Sn(100) on ZrO2(210) (polar orthorhombic hafnia structure) was studied in ML-r²SCAN+rVV10 with HSE06 band edges, where its n-type Schottky barrier height equals 1.83 eV.

RuAl(110) on Nb2O5(110) (B-type pentoxide structure) was studied in ML-r²SCAN+rVV10 with HSE06 band edges, where its n-type Schottky barrier height equals 0.85 eV.

the Ni(111)/LaPO4(001) interface was studied in ML-r²SCAN+rVV10 with HSE06 band edges, where its n-type Schottky barrier height equals 3.30 eV.

the AgMg(110)/Li2SiO3(100) interface was studied in ML-r²SCAN+rVV10 with HSE06 band edges, where its n-type Schottky barrier height equals 2.42 eV.

the AgMg(110)/LiF(001) interface was studied in ML-r²SCAN+rVV10 with HSE06 band edges, where its n-type Schottky barrier height equals 5.03 eV.

Within ML-r²SCAN+rVV10 with HSE06 band edges, the Ir(001)/LiYF4(101) interface is found to have an n-type Schottky barrier height of 4.91 eV.

Within ML-r²SCAN+rVV10 with HSE06 band edges, the Cd(0001)/quartz-type SiO2(0001) interface is found to have an n-type Schottky barrier height of 1.91 eV.

Within ML-r²SCAN+rVV10 with HSE06 band edges, Pt3Sn(111) on CaCO3(10−14) (calcite structure) is found to have an n-type Schottky barrier height of 4.31 eV.